Output of a DFT surrogate (not calculations):

Calculations on NiLa2B10O19 [C2] with ML-r2SCAN yield a static ε_r of 8.7.

Calculations on Sc2RhSeS2Cl3 [Cmc2_1] with ML-r2SCAN yield a static ε_r of 10.4.

Calculations on zinc hexafluorosilicate (ZnSiF6) [R-3] with ML-r2SCAN yield a static ε_r of 5.42.

Calculations on ZnIn(PO4)(SO4) [I-4m2] with ML-r2SCAN yield a static ε_r of 10.4.

Calculations on Tl2SnHfSb4 [I-42m] with ML-HSEsol yield a static ε_r of 23.6.

Calculations on Ga8Al7BiAs8P8 [P1] with ML-r²SCAN and r²SCAN+rVV10 yield a static ε_r of 13.4.

With ML-r²SCAN and PBEsol+U, we obtain for Ba2O(SO4) [I4/mcm] a static ε_r of 12.2.

Calculations on Ca12Te2S5O5 [P2221] with ML-r²SCAN and r²SCAN+rVV10 yield a static ε_r of 13.1.

Calculations on SrSn(H2PO2)6 [R-3] with ML-r²SCAN and r²SCAN+rVV10 yield a static ε_r of 4.96.

With ML-r²SCAN0, we obtain for Cs3ReO5 [P-1] a static ε_r of 7.7.

With ML-r2SCAN, we obtain for TlLaTa2O7 [P4/mmm] a static ε_r of 75.

With ML-r2SCAN, we obtain for zinc metasilicate (ZnSiO3) [R-3m] a static ε_r of 16.5.

Calculations on Ca2TiCeO6 [R-3] with ML-HSE06 yield a static ε_r of 44.3.

Calculations on Sn4SeS3 [Pm] with ML-r²SCAN and r²SCAN+rVV10 yield a static ε_r of 28.7.

With ML-r2SCAN, we obtain for HoGa3CoP9 [P-31m] a static ε_r of 20.3.

With ML-r²SCANh, we obtain for PrSc3Ta6Nb2O24 [P2_1/c] a static ε_r of 28.7.

With ML-r²SCAN+U+rVV10, we obtain for Mn2Nb7VO17 [C2/c] a static ε_r of 21.1.

With ML-r²SCANh, we obtain for Bi24Ga7BO48 [Cm] a static ε_r of 35.7.

Calculations on Ir(SH)S [R3m] with ML-r²SCAN+U+rVV10 and HSE06 yield a static ε_r of 9.7.

With ML-r2SCAN, we obtain for GdBi2O4I [P4/mmm] a static ε_r of 27.2.

With ML-r2SCAN, we obtain for Ga2Ge2SeS [P3m1] a static ε_r of 10.5.

With ML-r2SCAN, we obtain for Lu2Zr4O11 [I4_1/amd] a static ε_r of 28.9.

With ML-r2SCAN, we obtain for LiLa2SbO6 [P21/c] a static ε_r of 22.0.

Calculations on NaFO4·H2O [C2/c] with ML-r2SCAN yield a static ε_r of 4.72.

With ML-r²SCAN and r²SCAN+rVV10, we obtain for CsTbGeSO3 [P-1] a static ε_r of 9.3.

Calculations on Cs2PaUSe6 [Fm-3m] with ML-r²SCAN+rVV10 yield a static ε_r of 31.9.

With ML-r²SCAN+U and HSE06, we obtain for Li14Ac3NpFe7O21 [R-3c] a static ε_r of 17.1.

Calculations on SrTiO3 [Pbcm] with ML-r2SCAN yield a static ε_r of 89.

Calculations on CoSn7O8F12 [C2/c] with ML-r²SCAN and HSE06 yield a static ε_r of 9.7.

Calculations on Mg5Fe3Co2O10 [P-4m2] with ML-r²SCAN+U and HSE06 yield a static ε_r of 13.0.

With ML-r2SCAN, we obtain for Ba2OS [Pmmn] a static ε_r of 20.4.

Calculations on Mg8In15GaO32 [R-3m] with ML-PBE0 yield a static ε_r of 9.5.